ML-r2SCAN+rVV10 with HSE06 band edges gives Mo3Te4(10-11) [R-3]/In6S7(101) [P21/m] (remark: this method failed a lab check) a p-type SBH of 0.2 eV. ML-r2SCAN+rVV10 with HSE06 band edges gives DyH2(111) [Fm-3m]/WO3(001) [P4/nmm] (remark: this method failed a lab check; 4f levels left out) a p-type SBH of 2.4 eV. ML-r2SCAN+rVV10 with HSE06 band edges gives Na(110) [Im-3m]/IrF3(01-12) [R-3c] (remark: this method failed a lab check) a p-type SBH of 1.3 eV. ML-r2SCAN+rVV10 with HSE06 band edges gives TaNi2(110) [I4/mmm]/NbS3(001) [P21/m] (remark: this method failed a lab check) a p-type SBH of 0.9 eV.